A fitted model's guesses for real and hypothetical materials (not first-principles results).

With ML-r2SCAN+rVV10 with HSE06 band edges, we obtain for cubic KCl(100) on top of tetragonal NaMgAs(001), lattice match 2 a valence offset (film less substrate) of -4.0 eV.
Calculations on tetragonal SrWO4(001) on top of monoclinic Lu2SiO5(20-1) with ML-r2SCAN+rVV10 with HSE06 band edges yield a valence offset (film less substrate) of -0.8 eV.
With ML-r2SCAN+rVV10 with HSE06 band edges, we obtain for tetragonal Ba2CaWO6(001) on top of monoclinic ScTaO4(11-1) a valence offset (film less substrate) of 0.5 eV.
Calculations on rock-salt MgO(100) on top of rhombohedral NaNO3(10-14) with ML-r2SCAN+rVV10 with HSE06 band edges yield a valence offset (film less substrate) of 1.8 eV.
With ML-r2SCAN+rVV10 with HSE06 band edges, we obtain for tetragonal CdZnTe2(100) [zincblende (110)] on top of cubic GaAs(110) a valence offset (film less substrate) of -0.3 eV.
Calculations on P63/mmc WSe2(0001) on P42/nmc HfO2(100) with ML-r2SCAN+rVV10 with HSE06 band edges yield a valence offset (film less substrate) of 1.9 eV.
With ML-r2SCAN+rVV10 with HSE06 band edges, we obtain for rhombohedral ZnSnF6(01-12) on top of cubic MgSe2(110) a valence offset (film less substrate) of -4.8 eV.
With ML-r2SCAN+rVV10 with HSE06 band edges, we obtain for orthorhombic Sc2Te3(001) on top of hexagonal WSe2(0001) a valence offset (film less substrate) of 0.5 eV.
Calculations on cubic CaO(100) on top of tetragonal MnO2(100) with ML-r2SCAN+rVV10 with HSE06 band edges yield a valence offset (film less substrate) of 1.0 eV.
Calculations on SiO2(001) [P41212] on top of rhombohedral GaF3(11-20) with ML-r2SCAN+rVV10 with HSE06 band edges yield a valence offset (film less substrate) of 2.4 eV.
Calculations on PbFCl-type BaHCl(001) on top of monoclinic HfSe3(001) with ML-r2SCAN+rVV10 with HSE06 band edges yield a valence offset (film less substrate) of -0.7 eV.
Calculations on tetragonal RbAlF4(001) on top of hexagonal Li3P(10-10), lattice match 2 with ML-r2SCAN+rVV10 with HSE06 band edges yield a valence offset (film less substrate) of -5.9 eV.
Calculations on tetragonal AlGaAs2(112) [zincblende (110)] on top of monoclinic Ga2O3(100), lattice match 2 with ML-r2SCAN+rVV10 with HSE06 band edges yield a valence offset (film less substrate) of 3.1 eV.
Calculations on hexagonal Al5C3N(0001) on top of rhombohedral RbLaS2(0001) with ML-r2SCAN+rVV10 with HSE06 band edges yield a valence offset (film less substrate) of -1.6 eV.
With ML-r2SCAN+rVV10 with HSE06 band edges, we obtain for P63/mmc InGaO3(0001) on Fm-3m MgO(100) a valence offset (film less substrate) of -1.4 eV.
Calculations on rhombohedral InBO3(10-14) on top of tetragonal SrWO4(001) with ML-r2SCAN+rVV10 with HSE06 band edges yield a valence offset (film less substrate) of 0.5 eV.
With ML-r2SCAN+rVV10 with HSE06 band edges, we obtain for P63/mmc Al5C3N(0001) on I-42d CuInSe2(110), fit 2 a valence offset (film less substrate) of -0.2 eV.
With ML-r2SCAN+rVV10 with HSE06 band edges, we obtain for Pmn21 Cu2MgSiSe4(110) on Fd-3m Ge(111) a valence offset (film less substrate) of -1.2 eV.
With ML-r2SCAN+rVV10 with HSE06 band edges, we obtain for orthorhombic Ba2ZnAs2(010) on top of TiSi2-type RuAl2(111) a valence offset (film less substrate) of -1.1 eV.
With ML-r2SCAN+rVV10 with HSE06 band edges, we obtain for cubic Rb2S(111) on top of tetragonal AgInSe2(110) a valence offset (film less substrate) of 0.4 eV.
Calculations on cubic KZnF3(110) on top of tetragonal HfO2(100) with ML-r2SCAN+rVV10 with HSE06 band edges yield a valence offset (film less substrate) of -1.3 eV.
Calculations on rhombohedral RbYS2(0001) on top of hexagonal WSe2(0001) with ML-r2SCAN+rVV10 with HSE06 band edges yield a valence offset (film less substrate) of 0.8 eV.
With ML-r2SCAN+rVV10 with HSE06 band edges, we obtain for cubic CdS(100) on top of tetragonal CuInS2(110) a valence offset (film less substrate) of -1.0 eV.
With ML-r2SCAN+rVV10 with HSE06 band edges, we obtain for trigonal La2O3(01-11) on top of orthorhombic CsS(101) a valence offset (film less substrate) of -1.1 eV.
Calculations on orthorhombic CaNb2O4(100) on top of TiO2(110) [P42/mnm] with ML-r2SCAN+rVV10 with HSE06 band edges yield a valence offset (film less substrate) of 2.9 eV.
Calculations on C-type Pr2O3(100) on top of tetragonal Ba2PbO4(001) with ML-r2SCAN+rVV10 with HSE06 band edges (remark: 4f levels left out) yield a valence offset (film less substrate) of -0.3 eV.
Calculations on cubic CdSe(100) on top of cubic CsF(100) with ML-r2SCAN+rVV10 with HSE06 band edges yield a valence offset (film less substrate) of 3.2 eV.
With ML-r2SCAN+rVV10 with HSE06 band edges, we obtain for trigonal SiO2(10-10) on top of grossite CaAl4O7(110) a valence offset (film less substrate) of -0.9 eV.
With ML-r2SCAN+rVV10 with HSE06 band edges, we obtain for defect chalcopyrite ZnAl2Te4(100) on top of rhombohedral Ba3W2O9(11-20) a valence offset (film less substrate) of -0.2 eV.
With ML-r2SCAN+rVV10 with HSE06 band edges, we obtain for cubic KBr(110) on top of α-Cr2O3(10-11), lattice match 2 a valence offset (film less substrate) of -0.8 eV.
With ML-r2SCAN+rVV10 with HSE06 band edges, we obtain for F-43m InAs(110) on P42/nmc HfO2(001) a valence offset (film less substrate) of 3.6 eV.
Calculations on cubic SnF3(111) on top of orthorhombic ScAlN2(100) [wurtzite (11-20)] with ML-r2SCAN+rVV10 with HSE06 band edges yield a valence offset (film less substrate) of -1.2 eV.